compound; space group; method; result
SrAgBiO₃; P2₁/m, no. 11; ML-r²SCAN and r²SCAN+rVV10; highest longitudinal-optic (LO) polar mode frequency 611 1/cm
CaCu4F12; Im-3m; ML-DFT (r2SCAN); interband ε_2 at 1.5 eV 1.7
Nb₁₄WSn; P4/mmm, no. 123; ML-DFT (r2SCAN); volume 18 Å^3/atom
YHf2N3; P63mc; ML-DFT (r2SCAN); net magnetization 0.00 μB/atom
LaCrO₃; P2₁/m, no. 11; ML-DFT (r2SCAN); vib. free energy (1000 K) -223 meV atom⁻¹
Sr₄Sn₅Si₄O₂₂; C2/m, no. 12; ML-r²SCAN shifted to the HSE06 gap; long-wavelength Δn 0.025
LaThNi₂O₄; P3̄m1, no. 164; ML-r²SCAN + SOC; conduction-band spin splitting Δ_c 0 meV
Mn₂PtBr₈; C2/m, no. 12; ML-r²SCAN+U; predicted smallest direct band-gap energy E_g,dir 1.5 eV